Surrogate-model predictions

1. HfZrO4 in Pc, No. 7, substitutional W on the Zr site adjacent to substitutional Zn on the Zr site, an ordered alloy: ML-predicted HSE06 (remark: shallow levels aren't counted) (+3/+2) triple donor level above the valence band 0.29 eV
2. m-ZrO2, substitutional Ta on the Zr site adjacent to interstitial Cr: ML-estimated HSE06 (remark: shallow levels aren't counted) (+1/0) donor level above the valence band 4.32 eV
3. monoclinic HfO2 in P21/c, vacancy of Hf next to interstitial N: surrogate HSE06 (remark: shallow levels aren't counted) (−3/−5) transition level above the valence band 4.25 eV
4. rutile TiO2 in P42/mnm, No. 136, interstitial H adjacent to interstitial Mn: ML-estimated HSE06 (remark: shallow levels aren't counted) (+5/+4) transition level above the valence band 1.06 eV
5. cubic Y2O3 in Ia-3, No. 206, substitutional Al on the Y site adjacent to interstitial vanadium: ML-predicted HSE06 (remark: shallow levels aren't counted) (+3/+2) triple donor level above the valence band 2.52 eV
6. GaN, substitutional Be on the Ga site adjacent to interstitial Cl: estimated HSE06 (remark: shallow levels aren't counted) (+1/0) donor level above the valence band 0.13 eV
7. β-Ga2O3 in C2/m, Hf on Ga's site next to P on O's site: ML-HSE06 (remark: shallow levels aren't counted) (+6/+4) transition level above the valence band 1.15 eV
8. bixbyite In2O3 in Ia-3, vacancy of In next to a vacancy of In: ML-HSE06 (remark: shallow levels aren't counted) (0/−1) acceptor level above the valence band 1.97 eV